{"formula": "CaZr₀.₅Ge₀.₅O₃/La₀.₅Bi₀.₅LuO₃ heterojunction, strained to La₀.₅Bi₀.₅InO₃ (001)", "xc": "an ML model of a dielectric-dependent hybrid + spin-orbit coupling", "remark": "this method failed a lab check", "valence band discontinuity ΔEv (positive if higher in CaZr₀.₅Ge₀.₅O₃) [eV]": -1.21}
{"formula": "a-(In₂O₃)₀.₄₀₂(SnO₂)₀.₄₈₅(Ga₂O₃)₀.₁₁₄", "xc": "ML-r2SCAN", "remark": "a learned potential made the glass", "static relative permittivity εr": 15.2}
{"formula": "Ba₂SrB₁₈", "sg": "P4/mmm", "case": "(113) facet", "xc": "ML-r2SCAN", "E_surf [J/m^2]": 2.06}
{"formula": "Nb₄ZnC₃", "sg": "P6₃/mmc", "xc": "ML-r2SCAN", "B0 [GPa]": 222}
{"formula": "BeSnTeSe2O4", "sg": "P3", "xc": "ML-r2SCAN+U and HSE06", "ε(0)": 9.2}
{"formula": "Ba₃Co₂TaO₉", "sg": "Pc", "xc": "ML-r2SCAN+U and HSE06", "ε(0)": 24.4}
{"formula": "amorphous 44.8SiO₂·21.2Y₂O₃·33.9MgO", "xc": "an ML model of a learned potential", "density [g/cm^3]": 3.71}
{"formula": "Ca₂GeSe₄", "sg": "Pnma", "xc": "ML-r2SCAN", "ε(0)": 8.7}
{"formula": "Ni3Si on AlGaAs2(001)", "xc": "ML-r2SCAN", "specific interfacial energy [J/m^2]": 1.31}
{"formula": "BaSrCe2O6", "sg": "Pmc21", "case": "interstitial C", "xc": "ML-DD-RSH-CAM", "remark": "further charges may be stable", "(0/-1) defect level above the top of the valence band [eV]": 4.21}
{"formula": "AgGaS₂ (AGS)", "sg": "P2₁/c", "xc": "ML-HSE06", "optical dielectric constant": 5.75}
{"formula": "two-layer NbRuTe₄", "xc": "ML-r2SCAN+rVV10", "remark": "this method failed a lab check", "work of separation [J/m^2]": 0.372}
{"formula": "TiPd₁₅Rh₁₄H₁₆", "sg": "P4", "xc": "ML-r2SCAN", "modulus of elasticity in shear [GPa]": 68}
{"formula": "Hf₃Ag on a-SiO₂", "xc": "ML-r2SCAN", "remark": "a learned potential made the glass", "unrelaxed W_sep [J/m^2]": 1.94}
{"formula": "K3SbO3S", "sg": "P21/m", "xc": "ML-r2SCAN", "optical dielectric constant": 2.80}
{"formula": "a-Si₀.₅₉Al₀.₂₉Y₀.₁₂O₁.₅₁₄N₀.₁₈₇", "xc": "ML-r2SCAN", "remark": "a learned potential made the glass", "formation energy per atom [eV per atom]": -2.84}